Interstitial H in Mg2InSbN4 [Pmn21] was studied in an ML model of the study of a defect (r2SCAN, against HSE06's band edges) (remark: further charges may be stable), where its defect's formation energy in mid-gap, under the growth that favours it equals 0.31 eV.
Within ML-r2SCAN+rVV10, monolayer SnS/WSi₂(110) is found to have a unrelaxed work of separation of 1.51 J/m².
AlLaNi₈C₂ [Amm2] was studied in ML-r2SCAN, where its shear modulus equals 70 GPa.
a Tc₃Be gate on a-Al₂O₃ was studied in ML-r2SCAN (remark: a learned potential made the glass), where its unrelaxed work of separation equals 2.27 J/m².